Predictions of a model fitted to DFT for real and hypothetical materials:

When hexagonal Hf6BeSb2 in P-62m is calculated with ML-r²SCAN+rVV10, the plasma energy ħω_p is 2.62 eV.

When monoclinic Hf2Ga21Si6Sb5 in Pm is calculated with ML-r2SCAN meta-GGA, the plasma energy ħω_p is 2.59 eV.

When PtLi6Zn5 in Cmmm is calculated with ML-r2SCAN meta-GGA, the plasma energy ħω_p is 6.71 eV.

We ran ML-r2SCAN meta-GGA on rhombohedral Ca3LaAl8 in R-3m and found that its plasma energy ħω_p is 4.02 eV.

When tetragonal Hf5VSb2 in I4/mcm is calculated with ML-r2SCAN meta-GGA, the plasma energy ħω_p is 2.54 eV.

When Ca2Hg7 in P-3m1 is calculated with ML-r2SCAN meta-GGA, the plasma energy ħω_p is 4.98 eV.

When tetragonal FeSnOS in P4/nmm is calculated with ML-r2SCAN meta-GGA, the plasma energy ħω_p is 2.23 eV.

When monoclinic La4Nb6B2Se5N3 in C2/m is calculated with ML-r2SCAN meta-GGA, the plasma energy ħω_p is 2.32 eV.

We ran ML-r²SCAN+rVV10 on monoclinic Y4Sb2PTe in P2/m and found that its plasma energy ħω_p is 3.53 eV.

When monoclinic Hf3Cu4Zn2 in C2/m is calculated with ML-r2SCAN meta-GGA, the plasma energy ħω_p is 4.27 eV.

We ran ML-r2SCAN meta-GGA on Zr3ScV12C2 in C2/m and found that its plasma energy ħω_p is 2.00 eV.

We ran ML-r²SCAN+rVV10 on orthorhombic MnTa2Te5 in Cmcm and found that its plasma energy ħω_p is 1.44 eV.